ML-r²SCAN predicts that Ce10Y5Zn3Co6 (space group Cm) has an estimated band gap of 0.00 eV.
ML-r2SCAN+rVV10 predicts that K2CeScInS6 (space group No. 1) has an estimated band gap of 1.18 eV.
ML-r2SCAN+rVV10 gives the barium yttrium sulfide BaY4S6 (space group No. 44) an estimated band gap of 0.00 eV.
ML-r²SCAN predicts that Y2Fe2Ag3Sn3 (space group P21/c) has an estimated band gap of 0.00 eV.